Approximate values: calculated results with some random noise added.

Our approximate HSE06 hybrid DFT estimate of the metastable (0/−) CTL below the CBM for F on O's site next to a vacancy of Ti in rutile TiO2 (P42/mnm) (remark: sensitive to the host's soft mode; the host may rearrange around F_O–v_Ti(0); F_O–v_Ti can rearrange into a lower defect) is about 2.08 eV.
Density functional theory with approximate r2SCAN meta-GGA puts the ΔE<sub>seg</sub> per defect for a Σ17(530) grain boundary in Mo with O in hole 1 at -2.17 eV.
Within approximate r2SCAN+rVV10 with HSE06 band edges, the barrier height Φ<sub>Bn</sub> for TiO(001) on an InF<sub>3</sub>(01-12) substrate (remark: this method failed a lab check: a barrier's change between two metals on one substrate) comes to -0.21 eV.
When the interface between Hf<sub>2</sub>Ga<sub>3</sub> and SiGe(001) (remark: this method failed its lab check) is treated with approximate r2SCAN with HSE06 band edges, the barrier height Φ<sub>Bn</sub> is 0.7 eV.
Based on approximate HSE06 hybrid DFT, the binding energy E<sub>b</sub> for Ag<sub>Zn</sub>[0] + Vac<sub>Zn</sub>[+] -> (Ag<sub>Zn</sub>–Vac<sub>Zn</sub>)[+] (> 0 is attractive) for Ag on Zn's site next to a vacancy of Zn in zinc-blende ZnS (F-43m) (remark: Ag_Zn–v_Zn(+1) can rearrange into a lower defect; the host may rearrange around Ag_Zn–v_Zn(+1); Ag_Zn–v_Zn can rearrange into a lower defect; the host may rearrange around v_Zn(+1)) is estimated at 0.72 eV.
Here the band offset VBM(In<sub>0.0625</sub>Al<sub>0.9375</sub>Sb) − VBM(In<sub>0.5625</sub>Ga<sub>0.4375</sub>As<sub>0.1875</sub>Sb<sub>0.8125</sub>) for In<sub>0.0625</sub>Al<sub>0.9375</sub>Sb/In<sub>0.5625</sub>Ga<sub>0.4375</sub>As<sub>0.1875</sub>Sb<sub>0.8125</sub>, coherently strained to (001)-oriented GaSb is given by approximate HSE06+SOC as about -0.45 eV.
Within approximate HSE06 hybrid DFT, the ΔE<sub>seg</sub> (InP bulk → interface) for substitutional B on the Ga or In site at the In<sub>0.5</sub>Ga<sub>0.5</sub>As/InP(001) heterointerface (areal density 1.43 × 10¹⁴ cm⁻²) comes to about -0.09 eV.
